Formula & Symmetry & Case & Functional & Remark & Result \\
\hline
Rb2Sn3B6O16 & Cm & - & ML-r2SCAN & - & mean lattice thermal conductivity with one isotope of each element at 300 K by the Boltzmann equation in r2SCAN 1.96 W/(m K) \\
NiPt4 & I4/m & (101) surface & ML-RPBE & - & adsorption energy of O by RPBE 1.11 eV \\
Ir4TaY2Ge3 & P-4m2, no. 115 & (1 0 1) surface plane & ML-r2SCAN & - & work function 3.68 eV \\
La0.5Bi0.5Al0.75Sc0.25O3/K0.5Na0.5TaO3 on SrGeO3(001) & - & - & an ML model of a dielectric-dependent hybrid with spin–orbit coupling & this method failed a lab check & electron barrier from the first layer into the second -0.89 eV \\